ML-r2SCAN+U predicts that Bi2FeO5 [P1] (remark: without LO-TO splitting) has a top optical phonon of 644 cm-1.
ML-PBEsol predicts that Si3P4 [I-43d] has an energy of formation of -0.1 eV/atom.
ML-RPBE predicts that the (001) surface of intermetallic Fe2Pt3Au [P4/mmm] has an adsorption energy of N by RPBE of 1.9 eV.
ML-r2SCAN gives niobium oxyphosphate [Cc] an electronic permittivity of 3.7.
ML-r2SCAN with HSE06 band edges gives ZnO(0001) covered by NiAs (remark: this method failed a lab check) an electron barrier of -0.2 eV.
ML-r2SCAN with HSE06 band edges predicts that V_O in C2Te2O9 [Cc] (remark: further charges may be stable) has a transition level above valence band (0/-1) of 3.3 eV.
ML-r2SCAN and r2SCAN+rVV10 predicts that Cs4Te4RuS2 [P3m1] has an electronic permittivity of 5.7.
ML-r2SCAN+rVV10 with HSE06 band edges gives V_P in In2Ga2AsP3 [C2] (under the most favorable growth conditions for the defect) (remark: further charges may be stable) a formation energy with Fermi level in mid gap of 2.0 eV.
ML-r2SCAN gives the (10-14) surface of CaHf(AcO3)2 [R-3] (from the bulk band edges) an ionization energy of 5.9 eV.
ML-r2SCAN+U predicts that Tl2NiPu3O12 (thallium nickel plutonium oxide) [Im-3m] has a hole mass of 2.5 m_e.
ML-r2SCAN with HSE06 band edges gives Be_i in BeSnAs2 (beryllium tin arsenide) [I-42d] (remark: further charges may be stable) a transition level above valence band (+1/0) of 1.0 eV.
ML-r2SCAN+rVV10 predicts that In2Ga3As3S3 [Pmm2] has a mean electron mass of 0.13 m_e.
ML-r2SCAN gives the (100) surface of intermetallic TiMoNi6 [Pmm2] a work function of 4.9 eV.
ML-r2SCAN with hybrid band edges predicts that a Nb2Sn2O9/4H-SiC stack (remark: a learned potential made the glass; this method failed a lab check) has an electron barrier of -0.5 eV.
ML-r2SCAN predicts that intermetallic Ti3Ir5 [Cmmm] has a shear modulus of 135 GPa.
ML-RPBE gives the (110) surface of platinum diboride [Pmmn] an adsorption energy of OH by RPBE of -0.8 eV.
ML-r2SCAN gives Rb2Ir(IO3)6 [R-3] an electronic permittivity of 4.2.
ML-HSEsol predicts that Sr3BiRhO6 (strontium bismuth rhodium oxide) [R-3c] has an estimated band gap of 3.0 eV.
ML-r2SCAN predicts that the (111) surface of Ni3Zn7 [Im-3m] has a surface energy of 1.4 J/m2.
ML-r2SCAN+rVV10 gives Rb4LiZnSi2As [Cmc21] (remark: without LO-TO splitting) a top optical phonon of 506 cm-1.
ML-r2SCAN+rVV10 predicts that C12H8CdCl2O6 [P21/c] has a hole mass of 7 m_e.
ML-r2SCAN gives Mn2Cu2Cl3F9 [P-1] a mean electron mass of 3 m_e.
ML-r2SCAN predicts that K2La5Mg11AgAu2 [P21/m] has a plasma frequency of 2.1 eV.
ML-r2SCAN+rVV10 gives the TiS2/ZrSe2 monolayer contact a unrelaxed work of separation of 0.2 J/m².